Approximate values from a learned model for real and hypothetical materials.

With ML-r²SCAN, we obtain for Mo6C5 in C2/m, No. 12 a room-temperature resistivity of 78 micro-ohm cm.
Calculations on Be6SiO8 in Pmn2_1, No. 31 (at 300 K) with ML-r²SCAN yield a phonon thermal conductivity of the isotopically pure crystal of 95 W m-1 K-1.
With ML-r2SCAN with HSE06 band edges, we obtain for the YC2/AlAs(110) interface (remark: this method failed a lab check) a Schottky barrier height for electrons of 0.74 eV.
Calculations on Ba5Ir2W2O13 in Cmcm with ML-r²SCAN yield a predicted band gap Eg of 0.88 eV.